Learned estimates of DFT results.

Task: estimate the ML-r2SCAN result for HfFeCo2Ir2Al2 (P-4m2).
Answer: shear modulus 101 GPa

Q: What does ML-r2SCAN+rVV10 give for Zr₆Nb₄Te₁₅ (R3̄, No. 148)?
A: The formation energy is -0.84 eV per atom.

Task: estimate the ML-r2SCAN result for the (011) surface plane of CoRh₅ (Pmmm, No. 47).
Answer: surface energy 2.41 J/m²

Q: What does ML-r2SCAN and HSE06 give for Fr₂TlLuF₆ (Fm3̄m, No. 225)?
A: The electronic permittivity is 2.49.